Estimates from a network trained on simulations for real and hypothetical materials.

[ML-r²SCAN+rVV10] hexagonal Zr₃Al₃C₅ (0001) with a cubic Ar (111) overlayer (remark: this method failed a lab check): work of separation (WoS) = 0.28 J m-2
[ML-r²SCAN+rVV10] hexagonal WSe₂ (0001) with a tetragonal HgCdTe₂ (100) [zincblende (110)] overlayer (remark: this method failed a lab check): work of separation (WoS) = 0.20 J m-2
[ML-r²SCAN+rVV10] rhombohedral ZnTiO₃ (0001) with a hexagonal Pr (0001) overlayer (remark: this method failed a lab check): work of separation (WoS) = 2.50 J m-2
[ML-r²SCAN+rVV10] tetragonal AgInSe₂ (110) with a B1 LiH (100) overlayer (remark: this method failed a lab check): work of separation (WoS) = 0.42 J m-2